Estimates for ideal, clean interfaces

Within ML-estimated r²SCAN+rVV10, Pnma GeS(100) on Fm-3m Cs2SnCl6(111) is found to have an interface separation energy of 0.27 J/m².

Within ML-estimated r²SCAN+rVV10, δ-Ni2Si(101) on top of TiSi2(010) [Cmcm] is found to have an interface separation energy of 3.93 J/m².

Within ML-estimated r²SCAN+rVV10, rhombohedral CaPtF6(01-12) on top of aragonite-type LaBO3(011) is found to have an interface separation energy of 0.6 J/m².

Within ML-estimated r²SCAN+rVV10, Fm-3m RbBr(100) on Fm-3m CaO(100) is found to have an interface separation energy of 0.32 J/m².

Within ML-estimated r²SCAN+rVV10, C49 ZrSi2(010) on top of cubic ZnS(110) (remark: this method failed a lab check: work of separation) is found to have an interface separation energy of 1.67 J/m².

tetragonal Nb5Si3(101) on top of hexagonal Pd2Ge(11-21) was studied in ML-estimated r²SCAN+rVV10, where its interface separation energy equals 3.56 J/m².

Fd-3m Si(110) on P-4m2 Ga2AsP(001) [zincblende (100)] was studied in ML-estimated r²SCAN+rVV10, where its interface separation energy equals 1.92 J/m².

Within ML-estimated r²SCAN+rVV10, monoclinic BiVO4(010) on top of tetragonal K2PdCl4(001) is found to have an interface separation energy of 0.23 J/m².

anti-ThCr2Si2-type Gd2BiO2(103) on top of orthorhombic V2B3(010) was studied in ML-estimated r²SCAN+rVV10, where its interface separation energy equals 2.4 J/m².

cubic LaPt2(111) on top of orthorhombic AuSn4(010) was studied in ML-estimated r²SCAN+rVV10, where its interface separation energy equals 2.26 J/m².

tetragonal Nb5Ge3(110) on top of cubic YMg(100) was studied in ML-estimated r²SCAN+rVV10, where its interface separation energy equals 2.74 J/m².

cubic CsBr(110) on top of cubic Cu3VS4(110) was studied in ML-estimated r²SCAN+rVV10, where its interface separation energy equals 0.62 J/m².